Neural-network predictions for materials that may not exist:

[ML-r²SCAN] La₈GaB₄As₃Pt₂₄ (I4mm): bulk modulus B_0 = 158 GPa